1. MnPt6Ge (space group P4/mmm): ML-r2SCAN meta-GGA mean sound speed 2.22 km/s
2. Hf₄Os₅Al (space group P4/mmm, no. 123): ML-r2SCAN meta-GGA mean sound speed 3.04 km/s
3. Ni₇GaSi₂ (space group I4/mmm, no. 139): ML-r2SCAN meta-GGA mean sound speed 3.60 km/s
4. Pt₉HfAl₂ (space group P4/mmm, no. 123): ML-r2SCAN meta-GGA mean sound speed 2.60 km/s
5. HfS (space group P63/mmc): ML-r2SCAN meta-GGA mean sound speed 3.33 km/s
6. Ta₃Ge₆Mo₂W₄ (space group I4/m, no. 87): ML-r2SCAN meta-GGA mean sound speed 3.19 km/s
7. Sr₁₅TiO₁₇ (space group P2₁2₁2, no. 18): ML-r2SCAN+rVV10 mean sound speed 3.74 km/s
8. CuMgP₂O₇ (space group C2, no. 5): ML-r2SCAN+U mean sound speed 4.51 km/s
9. V5Al (space group Cmmm): ML-r2SCAN meta-GGA mean sound speed 4.07 km/s
10. MgZr3Zn3GeRu2Au4 (space group P4mm): ML-r2SCAN meta-GGA mean sound speed 2.34 km/s
11. Mg₈IrAg₂ (space group C2/m, no. 12): ML-r2SCAN meta-GGA mean sound speed 2.65 km/s
12. Ca₂IrPt₃Sn₄ (space group P4̄m2, no. 115): ML-r2SCAN meta-GGA mean sound speed 1.79 km/s